Machine-learning estimates (not first-principles results).

[ML-r2SCAN+rVV10 with HSE06 band edges] film of TiN(001) on WO3(010): n-type Schottky barrier height = -0.1 eV
[ML-r2SCAN+rVV10] triclinic C30H28N2O14Al3 (space group P-1): formation enthalpy = -0.6 eV per atom
[ML-HSE06 with spin–orbit coupling] In0.25Al0.75P/GaP0.5625Sb0.4375 on GaAs(001) (remark: this method failed a lab check): conduction band discontinuity ΔE_c (positive if higher in GaP0.5625Sb0.4375) = 0.5 eV
[ML-r2SCAN meta-GGA] tetragonal Sn5Fe4Rh (space group P4/mmm): Drude plasma frequency = 2.8 eV